# Output of a DFT surrogate for materials that may not exist (not first-principles results)

crystal	space group	system	functional	remark	result
Mn₄Mo₁₂TaZr₃	C2/m, No. 12	-	ML-r2SCAN	-	B_0 188 GPa
La₃OSc	Pm-3m, No. 221	(110) facet	ML-r²SCAN+rVV10	-	γ_surf 1.19 J m-2
Nb₂CS₂/ML PtTe₂ junction	-	-	ML-r²SCAN+rVV10 with HSE06 band edges	this method failed a lab check	Schottky barrier height for electrons 1.02 eV
a-S₅₀Ge₁₉As₁₆Al₁₂Se₃	-	-	an ML model of a learned potential	-	specific mass 3.10 g/cm^3